These calculated values have been blurred a little, so none is exact

| Crystal | Space group | System | Functional | Remark | Result |
|---|---|---|---|---|---|
| α-Al2O3 | R-3c | Al vacancy in the first coordination shell of C occupying one Al site | approximate HSE06 | C_Al–v_Al(-3) may not be converged | transition level above valence band (-2/-3) 5.97 eV |
| wurtzite ZnO | P63mc | Al atom occupying a Zn site next to a H_i interstitial | approximate HSE06 | at or just beyond a band edge in HSE06 | +2/0 thermodynamic level below the CBM -0.15 eV |
| α-quartz SiO2 | - | complex of carbon substituting for oxygen and a potassium atom at an interstitial site | approximate HSE06 | - | transition level above valence band (0/-1) 4.4 eV |
| germanium | - | single H interstitial directly beside one Sb atom in place of a host Ge atom | approximate HSE06 | - | complex binding energy with E_F at the valence band's top 0.03 eV |
| ZnTe | F-43m | Al_Zn-V_Te pair | approximate HSE06 | the host may rearrange around Al_Zn–v_Te(-1); Al_Zn–v_Te can rearrange into a lower defect | transition level below conduction band (+1/-1) 0.51 eV |
| bulk 2H-MoS2 | - | F on S's site next to a vacancy of Mo | approximate HSE06 | - | binding energy associated with F_S(0) + v_Mo(-2) → F_S–v_Mo(-2) 1.97 eV |
| monoclinic ZrO2 | P21/c | C at an O site next to C in place of one O atom | approximate HSE06 | a level of C_O–C_O may be missing | ε(+2/+1) − E_V 3.88 eV |
| ZrSiO4 | I41/amd | Al on the Si site paired with an Al_Si substitution | approximate HSE06 | - | binding energy at E_F = mid-gap -0.29 eV |
| wurtzite GaN | P63mc | complex of the Mg_Ga substitutional defect and Li at a site normally held by Ga at nearest-neighbour separation | approximate HSE06 | the host may rearrange around Li_Ga–Mg_Ga(+1) | binding energy for Li_Ga(+1) + Mg_Ga(0) → Li_Ga–Mg_Ga(+1) 1.29 eV |
| β-Si3N4 | - | O atom occupying a N site paired with Si at a N site | approximate HSE06 | - | transition level above valence band (0/-1) 4.16 eV |
| bcc W | - | vacancy-assisted Zr on W sites (with V_W) | approximate r2SCAN | - | long-range migration barrier (in all three dimensions) 1.81 eV |
| zinc-blende ZnS | - | Na substituting for Zn next to a single Na atom replacing Zn | approximate HSE06 | - | binding energy (positive if they attract) (Na_Zn(-1) + Na_Zn(-1) + 2 h⁺ → Na_Zn–Na_Zn(0)) 1.8 eV |
| tetragonal SrTiO3 | - | nearest-neighbor pair of a vacancy on the O site and Fe substituting for Ti | approximate HSE06 | sensitive to the host's soft mode; the perfect host can distort, which the reference lacks | distance of the +4/+3 level below the conduction band 2.74 eV |
| 4H-SiC | - | Cr in interstitial configuration [+1], unpaired electrons: 1 | approximate r2SCAN | If the spin changes on the way, to 3 unpaired electrons, the barrier in r2SCAN could be as low as 3.01 eV; If the spin changes on the way, to 3 unpaired electrons, the barrier in HSE06 could be as low as 3.01 eV; If the spin changes on the way, to 5 unpaired electrons, the barrier in r2SCAN in the smaller cell could be as low as 3.12 eV | activation energy for migration (within the (0 0 1) plane) 2.53 eV |
| monoclinic Ga2O3 | - | In on Ga's site next to Li on Ga's site | approximate HSE06 | - | energy released by the reaction In_Ga(0) + Li_Ga(0) → In_Ga–Li_Ga(0) 0.27 eV |
| monoclinic HfO2 | P21/c | nearest-neighbor pair of yttrium on the hafnium site and a lanthanum atom occupying a hafnium site | approximate HSE06 | - | binding energy (positive if they attract) (La_Hf(-1) + Y_Hf(-1) → La_Hf–Y_Hf(-2)) -0.05 eV |